| Crystal | Symmetry | System | Theory | Remark | Result |
|---|---|---|---|---|---|
| ZrYSr₂As₄ | P2/m | - | ML-r²SCAN+rVV10 | - | rigidity modulus 37 GPa |
| GaPd₂Ca | P6₃/mmc | - | ML-DFT-r2SCAN | - | rigidity modulus 30 GPa |
| BiInCoF₆ | P312 | at 300 K | ML-r²SCAN+U | - | monoisotopic lattice thermal conductivity 0.9 W m⁻¹ K⁻¹ |
| GeMo2O8 | P2/c | (011) surface | ML-DFT-r2SCAN | - | ionisation energy 8.9 eV |
| PaLa₃Sr₂Se₃F₁₄ | P4/nmm | v_Se⁰, Se-rich | ML-DFT-r2SCAN | - | energy of formation 0.8 eV |
| NaTiO₄B | P4̄ | - | ML-DFT-HSE06 | - | estimated Eg 5.5 eV |
| Al₃F₈ | Cc | - | ML-DFT-r2SCAN | - | high-frequency dielectric constant ε∞ (r2SCAN) 2.0 |
| sodalite-type Al₆Sr₄O₁₂Se | - | - | ML-DFT-HSE06 | - | electronic dielectric constant 2.7 |
| Cu3MnTe2S2 | Cmm2 | - | ML-DFT-r2SCAN | - | estimated Eg 0.0 eV |
| monolayer antimonene/Zn(0001) | - | - | ML-r²SCAN+rVV10 with HSE06 band edges | this method failed a lab check | barrier height ΦBn 0.7 eV |
| Zn₂NiLi₂ | R3̄m | (011̄8) surface plane | ML-DFT-r2SCAN | - | WF 3.5 eV |
| SnTiO₄ | I4₁/amd | - | ML-PBE0 | without LO-TO splitting | maximum zone-center phonon frequency (no LO-TO splitting) 825 cm^-1 |
| As4Te3 | R-3m | - | ML-r²SCAN+rVV10 | - | estimated Eg 0.0 eV |
| Ir₅CoSc₆ | Immm | - | ML-DFT-r2SCAN | - | incompressibility 165 GPa |
| Li12Mg3Th2Zr7N18 | Cm | (010) surface | ML-DFT-r2SCAN | - | surface formation energy 1.6 J/m^2 |
| amorphous Si68Ba27Y5 oxynitride with 43% N | - | - | ML-DFT-r2SCAN | a learned potential made the glass | εs 10 |